Estimates from a network trained on simulations

* amorphous Si0.84Zr0.1Zn0.06Ox: ML-r2SCAN+rVV10 (remark: a learned potential made the glass) volumetric mass density 2.58 g/cm3
* AlxGa1−xSb (x = 0.75)/CdxMg1−xSe (x = 0.125) interface, coherently strained to (001)-oriented ZnSe0.5Te0.5: ML-HSE06+SOC (remark: this method failed a lab check) conduction-band edge of Cd0.125Mg0.875Se above that of Al0.75Ga0.25Sb -0.24 eV
* AgF4Fe [Pmna, No. 53]: ML-hybrid DFT (HSE06) high-frequency relative permittivity 2.74
* CrNi2Pt [P4/mmm], (113) surface: ML-DFT (r2SCAN) surface energy 2.20 J m-2
* BeGa2Si2O8 [I41/acd], (001) surface: ML-DFT (r2SCAN) ionization energy 7.36 eV
* film of ditantalum boride on zinc oxide (0001): ML-DFT (r2SCAN) interfacial energy per unit area (γ_int) -1.26 J m-2
* Ag2WO4 [Fddd], neutral W vacancy, W-rich: ML-DFT (r2SCAN) E_f 11.52 eV
* amorphous W0.61Ir0.31Ti0.08: ML-DFT (r2SCAN) (remark: a learned potential made the glass) formation energy per atom 0.07 eV atom⁻¹
* As2CuGa3Se2 [P-4m2, No. 115], Co on the Cu site, in the growth limit that most favours this defect: ML-r2SCAN with HSE06 band edges (remark: further charges may be stable) E_form (EF at midgap) 0.42 eV
* Ag2GeHfO5 [Pbcn, No. 60]: ML-DFT (r2SCAN) high-frequency relative permittivity 4.46
* amorphous In0.53Ba0.47O1.27: ML-r2SCAN+rVV10 (remark: a learned potential made the glass) volumetric mass density 6.04 g/cm3
* amorphous silicon calcium oxynitride (Si0.88Ca0.12O0.92N0.64): ML-DFT (r2SCAN) (remark: a learned potential made the glass) static k value 6.98
* AlMn8 [Fmmm, No. 69]: ML-DFT (PBEsol) bulk modulus K 226 GPa
* CdGeAsP [Cc], In on Ge's site, in the growth that favours it most: ML-r2SCAN with HSE06 band edges (remark: further charges may be stable) E_form (EF at midgap) 0.44 eV
* indium arsenide/InxAl1−xSb (x = 0.5) interface, coherently strained to (001)-oriented In0.125Ga0.875Sb: ML-HSE06+SOC (remark: this method failed a lab check) valence-band edge of InAs above that of In0.5Al0.5Sb -0.46 eV
* zinc blende HgO: ML-r2SCAN, quasi-harmonic to first order mean linear thermal expansion coefficient at room temperature from r2SCAN 5.2 ×10⁻⁶ K⁻¹
* AlFe6Y12 [Im-3, No. 204]: ML-DFT (r2SCAN) plasma energy ħω_p 1.61 eV
* BiK4NbO3Rb [Pca21, No. 29]: ML-r2SCAN+rVV10 bulk modulus K 14.6 GPa
* P21/c Sr2B2O5(100) on F-43m AlAs(110): ML-r2SCAN+rVV10 with HSE06 band edges valence-band edge of Sr2B2O5 above that of AlAs -3.04 eV
* Zr2Mn12P7 [P-6]: ML-DFT (r2SCAN) room-temperature resistivity 170 uOhm cm
* InxGa1−xSb (x = 0.1875)/indium phosphide interface, coherently strained to (110)-oriented InP: ML-HSE06+SOC (remark: this method failed a lab check) conduction-band edge of InP above that of In0.1875Ga0.8125Sb -0.26 eV
* a-Al2O3 covered by TaZr, with 2 interfacial O atoms per nm²: ML-DFT (r2SCAN) (remark: a learned potential made the glass) ideal work of separation with unrelaxed surfaces 3.20 J m-2
* amorphous Si73Sr27 oxide: ML-hybrid DFT (HSE06) (remark: a learned potential made the glass) predicted band gap Eg including band-tail states 5.39 eV
* β-(AlxGa1−x)2O3 (x = 0.375)/β-Al0.5In0.25Ga1.25O3 interface, coherently strained to (−201)-oriented β-Ga2O3: an ML model of a dielectric-dependent hybrid+SOC (remark: this method failed a lab check) conduction-band edge of β-Al0.5In0.25Ga1.25O3 above that of β-Al0.75Ga1.25O3 -0.30 eV